A fitted model's guesses for real and hypothetical materials

the interface of InAs1−xPx (x = 0.5625) with AlAs on a (001) GaAs substrate was studied in ML-HSE06 + SOC (remark: this method failed a lab check), where its electron barrier from the first layer into the second equals 0.50 eV. Within ML-HSE06 + SOC, the interface of AlxGa1−xSb (x = 0.125) with AlxGa1−xSb (x = 0.75) on a (001) InAs substrate (remark: this method failed a lab check) is found to have an electron barrier from the first layer into the second of 0.31 eV. Within ML-HSE06 + SOC, the interface of ZnSe1−xTex (x = 0.3125) with AlxGa1−xAs (x = 0.3125) on a (001) GaAs substrate (remark: this method failed a lab check) is found to have an electron barrier from the first layer into the second of 0.07 eV. Within ML-HSE06 + SOC, the interface of HgxMg1−xS (x = 0.1875) with AlxGa1−xAs (x = 0.75) on a (001) InAs substrate (remark: this method failed a lab check) is found to have an electron barrier from the first layer into the second of 0.20 eV. the interface of InxGa1−xSb (x = 0.4375) with InP on a (001) InAs substrate was studied in ML-HSE06 + SOC (remark: this method failed a lab check), where its electron barrier from the first layer into the second equals -0.35 eV. the interface of InxGa1−xAs (x = 0.5) with AlAs1−xSbx (x = 0.75) on a (001) InAs substrate was studied in ML-HSE06 + SOC (remark: this method failed a lab check), where its electron barrier from the first layer into the second equals 1.13 eV. the interface of Si0.65625Ge0.21875Sn0.125 with Si0.46875Ge0.40625Sn0.125 on a (001) Si0.75Ge0.25 substrate was studied in ML-HSE06 + SOC (remark: this method failed a lab check), where its electron barrier from the first layer into the second equals 0.06 eV. the interface of InxGa1−xAs (x = 0.8125) with InxGa1−xAs (x = 0.375) on a (001) InP substrate was studied in ML-HSE06 + SOC (remark: this method failed a lab check), where its electron barrier from the first layer into the second equals 0.14 eV. Within ML-HSE06 + SOC, the interface of In0.3125Ga0.6875As0.625P0.375 with GaAs1−xSbx (x = 0.0625) on a (110) InP substrate (remark: this method failed a lab check) is found to have an electron barrier from the first layer into the second of -0.07 eV. the interface of AlxGa1−xSb (x = 0.9375) with InxGa1−xSb (x = 0.25) on a (110) GaAs0.5P0.5 substrate was studied in ML-HSE06 + SOC (remark: this method failed a lab check), where its electron barrier from the first layer into the second equals 0.16 eV. Within ML-HSE06 + SOC, the interface of Si0.59375Ge0.28125Sn0.125 with AlAs1−xPx (x = 0.0625) on a (001) Si0.25Ge0.75 substrate (remark: this method failed a lab check) is found to have an electron barrier from the first layer into the second of 0.08 eV. Within ML-HSE06 + SOC, the interface of AlAs1−xPx (x = 0.5625) with In0.0625Al0.9375As0.125P0.875 on a (001) GaAs substrate (remark: this method failed a lab check) is found to have an electron barrier from the first layer into the second of -0.08 eV. In0.3125Al0.6875As/In0.1875Ga0.8125Sb on AlAs0.6875Sb0.3125(001) was studied in ML-HSE06 + SOC (remark: this method failed a lab check), where its electron barrier from the first layer into the second equals -0.12 eV. GaSb/AlAs0.25Sb0.75 on InP0.5625Sb0.4375(001) was studied in ML-HSE06 + SOC (remark: this method failed a lab check), where its electron barrier from the first layer into the second equals 0.30 eV. the interface of In0.625Al0.1875Ga0.1875As with HgxMg1−xTe (x = 0.5625) on a (001) GaSb substrate was studied in ML-HSE06 + SOC (remark: this method failed a lab check), where its electron barrier from the first layer into the second equals 0.50 eV. Within ML-HSE06 + SOC, the interface of InAs1−xPx (x = 0.75) with In0.9375Ga0.0625As0.3125P0.6875 on a (001) InAs substrate (remark: this method failed a lab check) is found to have an electron barrier from the first layer into the second of -0.04 eV. the interface of GaP with AlxGa1−xP (x = 0.25) on a (001) GaAs substrate was studied in ML-HSE06 + SOC (remark: this method failed a lab check), where its electron barrier from the first layer into the second equals -0.04 eV. Within ML-HSE06 + SOC, the interface of AlxGa1−xN (x = 0.4375) with In0.125Al0.8125Ga0.0625N on a (10−10) Al0.1875Ga0.8125N substrate (remark: this method failed a lab check) is found to have an electron barrier from the first layer into the second of -0.01 eV. Within ML-HSE06 + SOC, the interface of InxGa1−xSb (x = 0.1875) with AlxGa1−xSb (x = 0.0625) on a (001) In0.125Al0.875Sb substrate (remark: this method failed a lab check) is found to have an electron barrier from the first layer into the second of 0.10 eV. the interface of InxAl1−xP (x = 0.875) with In0.5Al0.3125Ga0.1875As on a (001) In0.25Al0.75As substrate was studied in ML-HSE06 + SOC (remark: this method failed a lab check), where its electron barrier from the first layer into the second equals -0.14 eV. Within ML-HSE06 + SOC, the interface of InxAl1−xP (x = 0.5625) with Si1−xGex (x = 0.5625) on a (001) Ge substrate (remark: this method failed a lab check) is found to have an electron barrier from the first layer into the second of -0.35 eV. Within ML-HSE06 + SOC, the interface of Ge1−xSnx (x = 0.03125) with ZnSe on a (001) Si0.75Ge0.25 substrate (remark: this method failed a lab check) is found to have an electron barrier from the first layer into the second of 0.01 eV. the interface of Si1−xGex (x = 0.25) with Si1−xGex (x = 0.1875) on a (001) Si0.78125Ge0.21875 substrate was studied in ML-HSE06 + SOC (remark: this method failed a lab check), where its electron barrier from the first layer into the second equals -0.04 eV. the interface of InxAl1−xAs (x = 0.6875) with InxGa1−xAs (x = 0.5625) on a (001) InP substrate was studied in ML-HSE06 + SOC (remark: this method failed a lab check), where its electron barrier from the first layer into the second equals -0.29 eV. the interface of Hg0.375Cd0.625Se0.5625Te0.4375 with MgTe on a (001) CdTe substrate was studied in ML-HSE06 + SOC (remark: this method failed a lab check), where its electron barrier from the first layer into the second equals 1.72 eV. the interface of InxGa1−xAs (x = 0.3125) with InxAl1−xAs (x = 0.3125) on a (001) GaAs substrate was studied in ML-HSE06 + SOC (remark: this method failed a lab check), where its electron barrier from the first layer into the second equals 0.52 eV. Si0.21875Ge0.78125/Si0.5Ge0.5 on Si0.93Ge0.07(110) was studied in ML-HSE06 + SOC (remark: this method failed a lab check), where its electron barrier from the first layer into the second equals -0.02 eV. the interface of AlxGa1−xN (x = 0.3125) with In0.1875Al0.1875Ga0.625N on a (0001) GaN substrate was studied in ML-HSE06 + SOC (remark: this method failed a lab check), where its electron barrier from the first layer into the second equals -0.66 eV. In0.375Al0.625P/AlAs0.75P0.25 on Si(001) was studied in ML-HSE06 + SOC (remark: this method failed a lab check), where its electron barrier from the first layer into the second equals -0.01 eV. the interface of In0.1875Al0.125Ga0.6875As0.625P0.375 with AlAs1−xPx (x = 0.3125) on a (001) GaAs substrate was studied in ML-HSE06 + SOC (remark: this method failed a lab check), where its electron barrier from the first layer into the second equals -0.18 eV. Within ML-HSE06 + SOC, In0.1875Ga0.8125P/In0.5Ga0.5As on In0.25Ga0.75As(001) (remark: this method failed a lab check) is found to have an electron barrier from the first layer into the second of -0.52 eV. Within ML-HSE06 + SOC, the interface of Zn0.4375Mg0.5625S0.3125Se0.6875 with Hg0.25Zn0.375Mg0.375S on a (001) Si0.5Ge0.5 substrate (remark: this method failed a lab check) is found to have an electron barrier from the first layer into the second of -0.65 eV.